Surrogate-model predictions

ML-HSE06 predicts that Te at an O site next to a C_i interstitial in β-Ga2O3 (space group C2/m) has an association energy for Te_O(+2) + C_i(+2) → Te_O–C_i(+4) of -0.73 eV.

ML-estimated HSE06 predicts that La on Hf's site next to Se on O's site in polar orthorhombic HfO2 has a charge-neutral pair binding energy of 1.36 eV.

estimated HSE06 gives the La-on-Al substitution paired with interstitial Mn at nearest-neighbour distance in alpha-Al2O3 (space group R-3c) a pair binding energy for a Fermi level at the valence band's top of -0.88 eV.